Properties predicted by machine learning for real and hypothetical materials (not calculations).

formula  space group  method  interband ε2 (0.75 eV)
hexagonal Y6NiP2  P-62m, hexagonal  ML-r2SCAN meta-GGA  28.9
rhombohedral SrCuZnGa  R3m, rhombohedral  ML-r2SCAN meta-GGA  28.2
orthorhombic NbRh6Zn5  Cmmm, orthorhombic  ML-r2SCAN meta-GGA  36.9
cubic Lu6Sc8Ga4Ir  P-43m, cubic  ML-r2SCAN meta-GGA  39.6
hexagonal LaSc2Te2  P6_3/mmc, hexagonal  ML-r2SCAN+rVV10  33.1
tetragonal La8Hf4MnSb3Se2  P4mm, tetragonal  ML-r2SCAN meta-GGA  33.9
ScNbAlC  P-6m2  ML-r2SCAN meta-GGA  31.1
orthorhombic MgPd3Ga2  Cmcm, orthorhombic  ML-r2SCAN meta-GGA  48.1
hexagonal YLa2Si6  P6/mmm, hexagonal  ML-r2SCAN meta-GGA  52
tetragonal Y10Te4As2Se3S2  P4/nmm, tetragonal  ML-r2SCAN meta-GGA  19.3
BaCa8  I4/mmm  ML-r2SCAN meta-GGA  31.0
monoclinic Y4SnPAl2  P2/m, monoclinic  ML-r2SCAN+rVV10  24.3
Mg5Fe5Sn5Ir3Pd2  F-43m  ML-r2SCAN meta-GGA  47.8
La6Al7Ag2Ge2  R-3m  ML-r2SCAN meta-GGA  42.0
cubic ScCu5  F-43m, cubic  ML-r2SCAN meta-GGA  55
cubic InPbLu2  Fm-3m, cubic  ML-r2SCAN+rVV10  34.4